Machine-learning estimates, not calculations

formula & method & remark & work of separation [J/m²] \\
\hline
NaCl-type ThSe (100) on cubic YP (100) & surrogate r²SCAN+rVV10 & - & 1.33 \\
V(110) on Ga2O3(11−20) (corundum structure) & surrogate r²SCAN+rVV10 & this method failed a lab check: a work of adhesion's change between two substrates & 4.25 \\
cubic MgAu (110) on rhombohedral BiAlO3 (11-20) & surrogate r²SCAN+rVV10 & this method failed a lab check: work of separation & 1.48 \\
P63/mmc Ti2GaC(0001) on Pnma NiGe(001) & surrogate r²SCAN+rVV10 & - & 3.88 \\
CuZn (110) in contact with InTaO4 (−111) (wolframite type) & surrogate r²SCAN+rVV10 & this method failed a lab check: a work of adhesion's change between two substrates & 1.06 \\
cubic YP (100) on cubic BaSnO3 (100) & surrogate r²SCAN+rVV10 & this method failed a lab check: work of separation & 2.1 \\
Fm-3m Pt(111) on P-3m1 Co2AlSi2(11-20) & surrogate r²SCAN+rVV10 & - & 3.98 \\
cubic SiGe (110) on tetragonal CuGaS2 (101) & surrogate r²SCAN+rVV10 & - & 1.27 \\